crystal & theory & remark & n-SBH [eV] \\
\hline
P21212 Pd7Se4(010) on R-3m CdCN2(01-12) & ML-r2SCAN+rVV10 with HSE06 band edges & this method failed a lab check & 2.3 \\
InGaAs$_2$(100) [zincblende (110)] with a Sc$_5$Si$_3$(10$\bar{1}$0) overlayer & ML-r2SCAN+rVV10 with HSE06 band edges & this method failed a lab check & 0.0 \\
Cu$_2$WS$_4$(001) with a RuO$_2$(110) overlayer & ML-r2SCAN+rVV10 with HSE06 band edges & this method failed a lab check & 1.3 \\
SrZnO$_2$(001) with a NbP(001) overlayer & ML-r2SCAN+rVV10 with HSE06 band edges & this method failed a lab check & 0.6 \\
Fm-3m Co2FeAl(100) on I-42m Cu2CdGeTe4(001) & ML-r2SCAN+rVV10 with HSE06 band edges & this method failed a lab check & 0.3 \\
SrSe(100) with a HfIr$_3$(110) overlayer & ML-r2SCAN+rVV10 with HSE06 band edges & this method failed a lab check & 0.8 \\
AlInP$_2$(001) [zincblende (100)] with a CuSe$_2$(010) overlayer & ML-r2SCAN+rVV10 with HSE06 band edges & this method failed a lab check & 1.7 \\
P4/mmm TiAlN2(001) [rock salt (100)] on R-3m Ge4As2Te7(0001) & ML-r2SCAN+rVV10 with HSE06 band edges & this method failed a lab check & -0.1 \\
KF(100) with an ErMg(100) overlayer & ML-r2SCAN+rVV10 with HSE06 band edges & this method failed a lab check; 4f levels left out & 0.5 \\
Pm-3m Sr3SnO(100) on P-3m1 MgCl2(0001) & ML-r2SCAN+rVV10 with HSE06 band edges & this method failed a lab check & 0.6 \\
P63/mcm Hf5Si3(0001) on Pm-3m BaZrO3(100) & ML-r2SCAN+rVV10 with HSE06 band edges & this method failed a lab check & 0.6 \\
ε-GaSe(0001) with a NdSe(100) overlayer & ML-r2SCAN+rVV10 with HSE06 band edges & this method failed a lab check; 4f levels left out & 0.3 \\
CaB$_2$O$_4$(101) with a ScSe(100) overlayer & ML-r2SCAN+rVV10 with HSE06 band edges & this method failed a lab check & 1.6 \\
Fm-3m Co(100) on Fm-3m SrF2(110), fit 4 & ML-r2SCAN+rVV10 with HSE06 band edges & this method failed a lab check & 3.0 \\
CsH(110) with a WSi$_2$(001) overlayer & ML-r2SCAN+rVV10 with HSE06 band edges & this method failed a lab check & 1.1 \\
InGaN$_2$(100) [wurtzite (11-20)] with an In(101) overlayer & ML-r2SCAN+rVV10 with HSE06 band edges & this method failed a lab check & 0.0 \\
P63/mmc NbSe2(0001) on Pm-3m CsBr(110), fit 2 & ML-r2SCAN+rVV10 with HSE06 band edges & this method failed a lab check & 4.6 \\
InGaN$_2$(010) [wurtzite (10-10)] with a TaNi$_3$(001) overlayer & ML-r2SCAN+rVV10 with HSE06 band edges & this method failed a lab check & 0.0 \\
ZrGeTe$_4$(010) with a Ca(110) overlayer & ML-r2SCAN+rVV10 with HSE06 band edges & this method failed a lab check & 0.1 \\
RbDyO$_2$(10$\bar{1}$4) with a Pd$_2$Si(10$\bar{1}$0) overlayer & ML-r2SCAN+rVV10 with HSE06 band edges & this method failed a lab check; 4f levels left out & 2.1 \\
Y$_2$O$_3$(110) with a Nb$_2$AlC(0001) overlayer & ML-r2SCAN+rVV10 with HSE06 band edges & this method failed a lab check & 1.3 \\
CaMoO$_4$(001) with an In(001) overlayer & ML-r2SCAN+rVV10 with HSE06 band edges & this method failed a lab check & 0.4 \\
Ge$_2$Sb$_2$Te$_5$(0001) with an YMg(100) overlayer & ML-r2SCAN+rVV10 with HSE06 band edges & this method failed a lab check & 0.1 \\
InGa$_3$N$_4$(010) [wurtzite (11-20)] with a tetragonal MoO$_2$(001) overlayer & ML-r2SCAN+rVV10 with HSE06 band edges & this method failed a lab check & 0.4 \\